Machine-learning estimates, not calculations

Crystal & Space group & System & Functional & Remark & Result \\
\hline
quartz (silicon(IV) oxide) & P3$_{2}$21, #154 & native Si interstitial next to C substituting for O & ML-predicted DFT-HSE06 & shallow levels aren't counted & transition level above valence band (+1/0) 4.77 eV \\
monoclinic hafnium(IV) oxide & P2$_{1}$/c, #14 & Ni interstitial next to Lu substituting for Hf & ML-predicted DFT-HSE06 & shallow levels aren't counted & transition level above valence band (-1/-2) 5.51 eV \\
2H-MoS2 & P63/mmc & Cl on S's site next to Cu on Mo's site & surrogate DFT-HSE06 & - & binding energy (positive if they attract) (Cl_S(+1) + Cu_Mo(-1) → Cl_S–Cu_Mo(0)) 1.25 eV \\
elemental silicon & - & interstitial As (As$_{\mathrm{i}}$) diffusion, q=+3 & surrogate DFT-r2SCAN & - & migration barrier 1.41 eV \\
θ-aluminum(III) oxide & C2/m, #12 & diffusion of Al-site Cd via Al vacancies, q=-4 & ML-estimated DFT-r2SCAN & - & migration barrier 2.4 eV \\
β-gallium sesquioxide & C2/m, #12 & interstitial Mo (Mo$_{\mathrm{i}}$) diffusion, q=+3 & ML-predicted DFT-HSE06 & - & migration barrier 1.47 eV \\
HfSiO4 & I41/amd & Sn on Si's site next to Ta on Si's site & ML-estimated DFT-HSE06 & - & binding energy (positive if they attract) (Sn_Si(0) + Ta_Si(+1) → Sn_Si–Ta_Si(+1)) 0.02 eV \\
rock-salt titanium(IV) carbide & Fm-3m, #225 & diffusion of Ti-site Ag via Ti vacancies & estimated DFT-r2SCAN & - & migration barrier 4.82 eV \\
fluorite-type calcium difluoride & Fm-3m, #225 & interstitial As (As$_{\mathrm{i}}$) diffusion, q=+1 & ML-estimated DFT-r2SCAN & - & migration barrier 1.1 eV \\
zinc monoselenide & - & N substituting for Se next to As substituting for Zn & surrogate DFT-HSE06 & - & binding energy (positive if they attract) (Fermi level at the conduction band's bottom) -0.1 eV \\
wurtzite GaN & P63mc & S on N's site next to interstitial Cl & surrogate DFT-HSE06 & - & binding energy (positive if they attract) (Fermi level at the conduction band's bottom) 0.58 eV \\
tetragonal rutile tin(IV) oxide & - & S substituting for O next to Al substituting for Sn & ML-DFT-HSE06 & - & binding energy (positive if they attract) (Al_Sn(-1) + S_O(+2) → Al_Sn–S_O(+1)) 1.59 eV \\
zinc monoxide & - & Cr interstitial next to Be substituting for Zn & surrogate DFT-HSE06 & - & binding energy (positive if they attract) (Be_Zn(0) + Cr_i(+1) → Be_Zn–Cr_i(+1)) 0.61 eV \\
α-quartz germanium(IV) oxide & - & Mn substituting for Ge next to F substituting for O & surrogate DFT-HSE06 & shallow levels aren't counted & transition level above valence band (0/-2) 5.18 eV \\
C & Fd-3m & B on C's site next to Pt on C's site & estimated DFT-HSE06 & shallow levels aren't counted & transition level above valence band (0/-1) 2.81 eV \\
beta-trisilicon tetranitride & - & Zn substituting for Si next to C substituting for Si & estimated DFT-HSE06 & - & binding energy (positive if they attract) (between neutral defects) 1.32 eV \\
zinc-blende GaSb & F-43m & P on Ga's site next to interstitial Ga & ML-DFT-HSE06 & shallow levels aren't counted & transition level below conduction band (+3/+1) 0.72 eV \\
germanium & - & Cu interstitial next to a substitutional Bi atom & estimated DFT-HSE06 & - & binding energy (positive if they attract) (Bi_Ge(+1) + Cu_i(+1) + 2 e⁻ → Bi_Ge–Cu_i(0)) -0.04 eV \\
4H-carborundum & P6$_{3}$mc, #186 & O interstitial next to As substituting for C & estimated DFT-HSE06 & shallow levels aren't counted & transition level above valence band (+1/-1) 1.96 eV \\
rutile TiO2 & P42/mnm & interstitial H next to interstitial K & ML-DFT-HSE06 & - & binding energy (positive if they attract) (H_i(0) + K_i(+1) → H_i–K_i(+1)) -0.04 eV \\
cubic boron monoarsenide & - & Nb substituting for B next to Cl substituting for As & estimated DFT-HSE06 & shallow levels aren't counted & transition level above valence band (+2/+1) 0.71 eV \\
indium gallium zinc oxide & P2/m, #10 & P substituting for Zn next to a Ga-on-Zn antisite, alloy in an ordered configuration & surrogate DFT-HSE06 & shallow levels aren't counted & transition level below conduction band (+4/+2) 1.02 eV \\
zinc telluride & - & Ti substituting for Zn next to Sr substituting for Zn & ML-estimated DFT-HSE06 & shallow levels aren't counted & transition level above valence band (+1/0) 0.82 eV \\
aluminium nitride & - & Sr substituting for Al next to Be substituting for Al & estimated DFT-HSE06 & shallow levels aren't counted & transition level below conduction band (0/-1) 4.32 eV \\